Machine-learning estimates, not calculations

formula  symmetry  system  theory  remark  result
cuprite Cu<sub>2</sub>O  -  Hf diffusing interstitially, charge state +2  estimated r2SCAN  -  migration barrier 1.15 eV
tetragonal GeO<sub>2</sub>  -  (Si<sub>Ge</sub>–Zn<sub>Ge</sub>) defect complex  ML-estimated HSE06  -  binding energy (positive if they attract) (Si_Ge(0) + Zn_Ge(+1) → Si_Ge–Zn_Ge(+1)) 0.3 eV
wurtzite BeO  -  V<sub>Be</sub>-mediated Ta<sub>Be</sub> diffusion, charge state -2  ML-estimated HSE06  -  migration barrier 2.45 eV
α-quartz SiO<sub>2</sub>  -  H diffusing interstitially, charge state +1  ML-predicted HSE06  -  migration barrier 0.47 eV
diamond-cubic Ge  Fd-3m  (Bi<sub>Ge</sub>–N<sub>i</sub>) defect complex  estimated HSE06  shallow levels aren't counted  transition level above valence band (+1/0) 0.15 eV
θ-Al<sub>2</sub>O<sub>3</sub>  -  (H<sub>i</sub>–Mn<sub>i</sub>) defect complex  ML-predicted HSE06  -  binding energy (positive if they attract) (H_i(+1) + Mn_i(+1) → H_i–Mn_i(+2)) -0.2 eV
beta-Si<sub>3</sub>N<sub>4</sub>  P6<sub>3</sub>/m  (C<sub>N</sub>–C<sub>Si</sub>) defect complex  ML-HSE06  -  binding energy (positive if they attract) (C_N(-1) + C_Si(-2) → C_N–C_Si(-3)) 0.03 eV
β-Ga<sub>2</sub>O<sub>3</sub>  C2/m  (Ti<sub>Ga</sub>–Ti<sub>Ga</sub>) defect complex  ML-estimated HSE06  -  binding energy (positive if they attract) (Fermi level at mid-gap) -0.31 eV
tetragonal SrTiO3  I4/mcm  Ca on Ti's site next to Fe on Ti's site  estimated HSE06  -  binding energy (positive if they attract) (Fermi level at the host's own trapped hole's level) 0.34 eV
zinc-blende AlAs  -  V<sub>As</sub>-mediated N<sub>As</sub> diffusion, charge state +1  ML-estimated HSE06  -  migration barrier 2.74 eV
zinc blende ZnSe  -  defect pair of a potassium atom occupying a zinc lattice site and a sulfur atom occupying a selenium lattice site  surrogate HSE06  -  binding energy (positive if they attract) (Fermi level at the conduction band's bottom) 0.26 eV
MgO  Fm-3m  Fe on Mg's site next to Zr on Mg's site  estimated HSE06  shallow levels aren't counted  transition level above valence band (+2/+1) 4.58 eV
wurtzite GaN  P6<sub>3</sub>mc  (Nb<sub>Ga</sub>–Ti<sub>Ga</sub>) defect complex  ML-estimated HSE06  -  binding energy (positive if they attract) (Fermi level at the conduction band's bottom) 0.4 eV
cubic In<sub>2</sub>O<sub>3</sub>  -  defect pair of interstitial Mn and interstitial vanadium  ML-estimated HSE06  -  binding energy (positive if they attract) (Fermi level at mid-gap) -1.4 eV
ferroelectric orthorhombic HfO<sub>2</sub>  -  (C<sub>O</sub>–K<sub>Hf</sub>) defect complex  estimated HSE06  -  binding energy (positive if they attract) (C_O(+6) + K_Hf(-2) → C_O–K_Hf(+4)) 3.93 eV
2H-WSe2  P63/mmc  Hf on W's site next to Si on Se's site  ML-estimated HSE06  -  binding energy (positive if they attract) (Fermi level at mid-gap) -0.07 eV
cubic Y<sub>2</sub>O<sub>3</sub>  Ia-3  (Mg<sub>Y</sub>–Sn<sub>Y</sub>) defect complex  surrogate HSE06  shallow levels aren't counted  transition level above valence band (0/-2) 4.18 eV
cubic BAs  F-43m  (S<sub>As</sub>–S<sub>As</sub>) defect complex  ML-estimated HSE06  -  binding energy (positive if they attract) (between neutral defects) 1.08 eV
Si2N2O  Cmc21  As on Si's site next to a vacancy of Si  estimated HSE06  shallow levels aren't counted  transition level above valence band (-1/-2) 3.34 eV
diamond cubic Si  Fd-3m  defect pair of Ag on a lattice site and interstitial vanadium  ML-estimated HSE06  -  binding energy (positive if they attract) (between neutral defects) 2.04 eV
tungstenite (WS<sub>2</sub>)  P6<sub>3</sub>/mmc  (C<sub>S</sub>–Y<sub>W</sub>) defect complex  surrogate HSE06  shallow levels aren't counted  transition level above valence band (0/-1) 0.47 eV
4H-SiC  P63mc  Cl on C's site next to interstitial Be  ML-estimated HSE06  -  binding energy (positive if they attract) (Cl_C(+2) + Be_i(0) → Cl_C–Be_i(+2)) 0.89 eV
HfZrO<sub>4</sub> (hafnium zirconium oxide)  Pc  (V<sub>Hf</sub>–V<sub>Hf</sub>) defect complex, ordered alloy  estimated HSE06  -  binding energy (positive if they attract) (v_Hf(-4) + v_Hf(-2) → v_Hf–v_Hf(-6)) -0.08 eV
zinc-blende SiGe  -  (Al<sub>Ge</sub>–Sn<sub>Ge</sub>) defect complex, ordered alloy  surrogate HSE06  -  binding energy (positive if they attract) (between neutral defects) 0 eV